Estimated by a model fitted to DFT

estimated r2SCAN+rVV10 predicts that the Cmc2_1 Zn2PN3(100)/Pnma PbBr2(001) interface has an interfacial work of separation of 0.46 J/m².
estimated r2SCAN+rVV10 gives the Cmcm CaSO4(100)/Fm-3m Rb2PtCl6(111) interface an interfacial work of separation of 0.28 J/m².